# Properties predicted by machine learning for real and hypothetical materials (not calculations)

GaZrHf4(001) surface (space group No. 12) by ML-DFT-r2SCAN -> workfunction 4.04 eV